Machine-learning estimates, not calculations

θ-aluminium oxide, Cr_{i} migration, q = +2; estimated r2SCAN meta-GGA; migration barrier: 0.77 eV